Surrogate-model predictions

formula  symmetry  case  functional  remark  result
w-AlN  -  O(N)-P(N) pair  surrogate HSE06 hybrid DFT  shallow levels aren't counted  E(2+/+) - E_VBM 0.47 eV
zinc-blende SiGe  F-43m  interstitial Co next to interstitial Cu, an ordered alloy  ML-estimated HSE06 hybrid DFT  shallow levels aren't counted  E(2+/0) - E_VBM 0.58 eV
monoclinic ZrO₂  -  Ni(Zr)-P(Zr) pair  surrogate HSE06 hybrid DFT  shallow levels aren't counted  acceptor ionization energy (0/-) 1.52 eV
θ-Al2O3  C2/m  Cl on O's site next to In on Al's site  ML-estimated HSE06 hybrid DFT  shallow levels aren't counted  E(+/-) - E_VBM 5.95 eV
ferroelectric orthorhombic HfO₂  -  C(Hf)-F(O) pair  surrogate HSE06 hybrid DFT  shallow levels aren't counted  E(3-/5-) - E_VBM 5.27 eV
h-BN  P6₃/mmc, #194  As(N)-C(B) pair  estimated HSE06 hybrid DFT  shallow levels aren't counted  acceptor ionization energy (0/-) 4.67 eV
β-Ga₂O₃  -  Be(Ga)-Mo(Ga) pair  ML-estimated HSE06 hybrid DFT  shallow levels aren't counted  acceptor ionization energy (0/-) 3.6 eV
cassiterite (SnO₂)  -  N(O)-Coᵢ pair  ML-predicted HSE06 hybrid DFT  shallow levels aren't counted  E(3+/2+) - E_VBM 0.49 eV
4H-SiC  P63mc  Sn on Si's site next to interstitial Be  surrogate HSE06 hybrid DFT  shallow levels aren't counted  E(2+/0) - E_VBM 2.01 eV
zincblende GaAs  -  Ag(Ga)-Cu(Ga) pair  ML-HSE06 hybrid DFT  shallow levels aren't counted  E(-/2-) - E_VBM 0.43 eV
zircon-type HfSiO₄  -  Cu(Hf)-v(O) pair  ML-predicted HSE06 hybrid DFT  shallow levels aren't counted  E(2+/+) - E_VBM 0.18 eV
2H-MoS₂  -  C(S)-Mg(Mo) pair  estimated HSE06 hybrid DFT  shallow levels aren't counted  acceptor ionization energy (0/-) 0.67 eV